Estimates for ideal, clean interfaces

According to ML-r2SCAN+rVV10, orthorhombic AlGaN2(100) [wurtzite (11-20)] grown on monoclinic ScTaO4(110) has an ideal work of separation (W_sep) of 1.49 J/m2.

At the ML-r2SCAN+rVV10 level, rhombohedral RbLaO2(0001) grown on cubic ZrO2(111) shows an ideal work of separation (W_sep) of 0.36 J/m2.

At the ML-r2SCAN+rVV10 level, Pm-3m NdCd(111) on P-3m1 MgI2(0001) (remark: this method failed a lab check: work of separation) shows an ideal work of separation (W_sep) of 0.43 J/m2.

According to ML-r2SCAN+rVV10, the Cr(110)–CoSi2(111) interface (remark: this method has passed no lab check, and failed one on pairs that react) has a separation work of 3.9 J/m2.

According to ML-r2SCAN+rVV10, I4/mcm Co2B(110) on F-43m BeS(100) (remark: this method failed a lab check: work of separation) has an ideal work of separation (W_sep) of 2.53 J/m2.

At the ML-r2SCAN+rVV10 level, tetragonal Nb3B2(110) grown on cubic ZnSe2(110) (remark: this method failed a lab check: work of separation) shows an ideal work of separation (W_sep) of 3.55 J/m2.

At the ML-r2SCAN+rVV10 level, hexagonal PtSb(10-10) grown on trigonal Ni2In3(01-11) shows an ideal work of separation (W_sep) of 1.59 J/m2.

According to ML-r2SCAN+rVV10, hexagonal Ho(10-11) grown on cubic YZn(110) has an ideal work of separation (W_sep) of 2.22 J/m2.

At the ML-r2SCAN+rVV10 level, full-Heusler Co2MnSn(110) grown on matlockite-type BaHCl(001) (remark: this method failed a lab check: work of separation) shows an ideal work of separation (W_sep) of 0.46 J/m2.

At the ML-r2SCAN+rVV10 level, α-CaF2(111) grown on NaCl-type TbN(100) shows an ideal work of separation (W_sep) of 0.76 J/m2.

At the ML-r2SCAN+rVV10 level, hexagonal Ti(10-10) grown on B2 TmTl(111) shows an ideal work of separation (W_sep) of 2.87 J/m2.

At the ML-r2SCAN+rVV10 level, hexagonal NbN(10-12) grown on A15 Nb3Au(100) shows an ideal work of separation (W_sep) of 3.99 J/m2.

At the ML-r2SCAN+rVV10 level, the Os(0001)–quartz-type SiO2(0001) interface (remark: this method failed a lab check: a work of adhesion's change between two substrates) shows a separation work of 0.39 J/m2.

At the ML-r2SCAN+rVV10 level, orthorhombic perovskite SrNbO3(100) grown on orthorhombic AlInN2(100) [wurtzite (11-20)] (remark: this method failed a lab check: work of separation) shows an ideal work of separation (W_sep) of 2.05 J/m2.

According to ML-r2SCAN+rVV10, P63/mmc WSe2(0001) on Fm-3m AgBr(110) has an ideal work of separation (W_sep) of 0.39 J/m2.

At the ML-r2SCAN+rVV10 level, Fm-3m PbF2(111) on P63/mmc GaS(0001) shows an ideal work of separation (W_sep) of 0.25 J/m2.

According to ML-r2SCAN+rVV10, orthorhombic FeAl6(001) grown on orthorhombic Y3TaO7(110) (remark: this method failed a lab check: work of separation) has an ideal work of separation (W_sep) of 1.73 J/m2.

At the ML-r2SCAN+rVV10 level, half-Heusler ThNiSn(110) grown on cotunnite-type BaH2(011) shows an ideal work of separation (W_sep) of 1.67 J/m2.

At the ML-r2SCAN+rVV10 level, Im-3m Li(100) on Pm-3m ZrRh3(100) shows an ideal work of separation (W_sep) of 2.94 J/m2.

According to ML-r2SCAN+rVV10, rhombohedral RbHoS2(10-14) grown on rhombohedral RbErS2(10-14) has an ideal work of separation (W_sep) of 1 J/m2.

At the ML-r2SCAN+rVV10 level, Cmcm CaTi2O4(010) on R-3m CuRhO2(10-14) (remark: this method failed a lab check: work of separation) shows an ideal work of separation (W_sep) of 3.24 J/m2.

According to ML-r2SCAN+rVV10, CuPd(110) on Pd2Si(11−21) (Fe2P structure) (remark: this method has passed no lab check, and failed one on pairs that react) has a separation work of 3.25 J/m2.

At the ML-r2SCAN+rVV10 level, face-centered cubic Pb(100) grown on cubic KCl(110) (remark: this method failed a lab check: work of separation) shows an ideal work of separation (W_sep) of 0.26 J/m2.

According to ML-r2SCAN+rVV10, the Zn(0001)–B-ended ScB2(0001) interface (remark: this method has passed no lab check, and failed one on pairs that react) has a separation work of 2.42 J/m2.